Predictions of a model fitted to DFT for possibly hypothetical materials:

At the ML-DD-r2SCANH with spin-orbit coupling level, BGa3P4 (space group No. 215) shows an excess of the smallest direct bandgap over the fundamental bandgap at the DD-r2SCANH level of 0.021 eV. According to ML-DD-r2SCANH, CaIrO6Sr3 (space group No. 167) has an excess of the smallest direct bandgap over the fundamental bandgap at the DD-r2SCANH level of 0.033 eV. According to ML-DD-r2SCANH with spin-orbit coupling, GaPSZn (space group No. 160) has an excess of the smallest direct bandgap over the fundamental bandgap at the DD-r2SCANH level of 0.018 eV. At the ML-DD-r2SCANH with spin-orbit coupling level, Be2CdMg2S5 (space group No. 119) shows an excess of the smallest direct bandgap over the fundamental bandgap at the DD-r2SCANH level of 0.009 eV. At the ML-DD-r2SCANH with spin-orbit coupling level, Sr6Sb3N (space group R-3) shows an excess of the smallest direct bandgap over the fundamental bandgap at the DD-r2SCANH level of 0.019 eV. According to ML-DD-r2SCANH with spin-orbit coupling, Ba11Si2P3N7 (space group P1) has an excess of the smallest direct bandgap over the fundamental bandgap at the DD-r2SCANH level of 0.041 eV. According to ML-DD-r2SCANH with spin-orbit coupling, CsGeF3 (space group Pna21) has an excess of the smallest direct bandgap over the fundamental bandgap at the DD-r2SCANH level of 0.014 eV. At the ML-DD-r2SCANH with spin-orbit coupling level, GeMn2Se4 (space group No. 121) shows an excess of the smallest direct bandgap over the fundamental bandgap at the DD-r2SCANH level of 0.180 eV. According to ML-DD-r2SCANH with spin-orbit coupling, GaSbCl6 (space group C2/m) has an excess of the smallest direct bandgap over the fundamental bandgap at the DD-r2SCANH level of 0.111 eV. According to ML-DD-r2SCANH with spin-orbit coupling, Er2MoO5 (space group No. 83) (remark: 4f levels left out) has an excess of the smallest direct bandgap over the fundamental bandgap at the DD-r2SCANH level of 0.055 eV. According to ML-DD-r2SCANH with spin-orbit coupling, AsGa4InS5 (space group No. 36) has an excess of the smallest direct bandgap over the fundamental bandgap at the DD-r2SCANH level of 0.074 eV. According to ML-DD-r2SCANH with spin-orbit coupling, CdPSb (space group No. 24) has an excess of the smallest direct bandgap over the fundamental bandgap at the DD-r2SCANH level of 0.526 eV. According to ML-DD-r2SCANH, SmTaO4 (space group P63) (remark: 4f levels left out) has an excess of the smallest direct bandgap over the fundamental bandgap at the DD-r2SCANH level of 0.081 eV. At the ML-DD-r2SCANH with spin-orbit coupling level, GdKNaS4Sc (space group No. 11) shows an excess of the smallest direct bandgap over the fundamental bandgap at the DD-r2SCANH level of 0.060 eV. According to ML-DD-r2SCANH with spin-orbit coupling, Be3MgS4 (space group No. 160) has an excess of the smallest direct bandgap over the fundamental bandgap at the DD-r2SCANH level of 0.686 eV.